crystal  symmetry  case  theory  remark  result
Si(100) covered by OsB₂, with Pd segregated at the interface  -  -  ML-r2SCAN with HSE06 band edges  this method failed a lab check  n-type barrier height 0.60 eV
Ru₁₃Ge₃  Pm3̄m, No. 221  paired Ru-on-Ge and Ge-on-Ru antisites, charge: 0  ML-r²SCAN  -  ΔE for site exchange of a nearby atom pair -0.02 eV